ML estimates:

Calculations on Sb4Bi3 (space group R-3, no. 148) with ML-r2SCAN+rVV10 yield a formation energy from the elements of 0.07 eV per atom.